{"compound": "monoclinic Cr5RbS8", "space_group": "C2/m, monoclinic", "method": "ML-r2SCAN", "phonon free energy Fph(100 K) [meV/atom]": 42}
{"compound": "orthorhombic PtLaSi2", "space_group": "Cmcm, orthorhombic", "method": "ML-r2SCAN", "net spin moment [μ_B/atom]": 0.00}